Surrogate-model predictions

ML-HSE06 gives substitutional lithium on the hafnium sublattice beside a silver atom occupying a hafnium site in monoclinic HfO2 (remark: shallow levels aren't counted) a thermodynamic -1/-2 level above the valence band of 1.25 eV.
surrogate HSE06 predicts that Hf on Al's site next to Ta on Al's site in theta-Al2O3 in C2/m has an energy gain upon Hf_Al(-1) + Ta_Al(-1) → Hf_Al–Ta_Al(-2) of 1.2 eV.
ML-estimated HSE06 gives the Cu_Ga-Fe_i complex in zinc-blende GaAs in F-43m a Fermi-level-dependent binding energy at the conduction band's bottom of 0.34 eV.
estimated HSE06 gives the N_P substitutional defect as a nearest neighbour of interstitial F in ZB InP a binding energy in the neutral charge state of 0.45 eV.